Learned estimates of DFT results for possibly hypothetical materials (not simulated directly).

At the ML-DD-RSH-CAM level, an O vacancy in Ca₂La₄Tl₂CdO₁₂ (Fd3̄m) (remark: further charges may be stable) shows a (+/0) thermodynamic transition level above the valence band edge of 3.03 eV.

According to ML-DD-RSH-CAM, a Nd atom occupying an Ag lattice site in AgCuInGaTe₄ (I4̄) (remark: further charges may be stable; 4f levels left out) has a (+/0) thermodynamic transition level above the valence band edge of 1.12 eV.